Estimates for ideal, clean interfaces

According to ML-estimated r²SCAN+rVV10, TbZn(110)/cubic CdS(110) (remark: this method failed a lab check: work of separation) has a work of separation of 1.84 J m⁻².

According to ML-estimated r²SCAN+rVV10, Ta3Al2C(110)/YPt3(110) has a work of separation of 5.4 J m⁻².

At the ML-estimated r²SCAN+rVV10 level, CdZnTe2(100) [zincblende (110)]/InAs(110) shows a work of separation of 1.07 J m⁻².

At the ML-estimated r²SCAN+rVV10 level, Ccce AuSn4(010) on Fm-3m Ac(100) shows a work of separation of 2.38 J m⁻².

At the ML-estimated r²SCAN+rVV10 level, I4/mcm Mo2B(101) on Cmcm ScGe2(010) shows a work of separation of 3.94 J m⁻².

According to ML-estimated r²SCAN+rVV10, NbC(100)/V5Si3(110) has a work of separation of 3.94 J m⁻².

At the ML-estimated r²SCAN+rVV10 level, tetragonal YSi2(001)/PbTi3O7(001) (remark: this method failed a lab check: work of separation) shows a work of separation of 0.95 J m⁻².

According to ML-estimated r²SCAN+rVV10, ScAs(100)/PdCoO2(0001) has a work of separation of 3.53 J m⁻².